Zn2Se3O8 [No. 1] by ML-r²SCAN → maximum polar-mode LO frequency ωLO 895 cm⁻¹